# ML estimates for known or invented materials (not calculations)

KAu3Zn4 [#123], (112) face by ML-RPBE → H adsorption energy (RPBE) 0.18 eV
Mg2CuIr2Au [P63/mmc], (20-21) surface by ML-RPBE → S adsorption energy (RPBE) -1.84 eV